Estimates, from a fitted model

Columns: ML-estimated average atomic volume [Å³]; ML-estimated formation enthalpy [eV/atom]; ML-estimated Debye temperature [K]; ML-estimated thermal conductivity [W/(m K)]
GeMnO6Rb2Sr 15.57 -2.2 340 1.51
Mg5S4 (space group I4/m) 19.18 -1.6 470 6.5
C9H5Cl2IPO2 14.85 -0.18 200 2.04
CrIrLi2O6 (space group #14) 10.72 -1.7 390 3.77
SbPt0.3Pd0.7 20.1 -0.53 210 23.2
BeCl3Cu3I5 28.5 -0.60 150 0.95
Yb7Ir3 25.5 -0.58 150 5.7
Cs0.7Tl0.3P5 26.8 -0.21 200 1.28
H6O6Ru4Zn 8.92 -0.78 390 3.38
Br6Cs7H12N6O6 20.0 -1.0 150 0.60
Hg3Br0.96Cl0.04O (space group #15) 24.1 -0.39 120 0.60
C6Cl7O6SbTa2 21.8 -1.1 170 1.50
Ca2O3P 14.19 -3.0 500 3.80
Sc2S2(GeS3) (space group P21/c) 21.3 -1.5 350 2.65
ZnH4CSO (space group #61) 11.22 -0.57 300 1.59
B6Cr21Zr2 11.15 -0.22 640 11.1